At the ML-r²SCAN+U shifted to the HSE06 gap level, Ba9Ca3Ac4Gd8O30 (P1) shows an efficiency of an ideal solar cell 0.5 μm thick by direct absorption of 0.0 %. At the ML-r²SCAN shifted to the HSE06 gap level, LuHf2Pt3Sn2Bi (C2221) shows an efficiency of an ideal solar cell 0.5 μm thick by direct absorption of 17.4 %.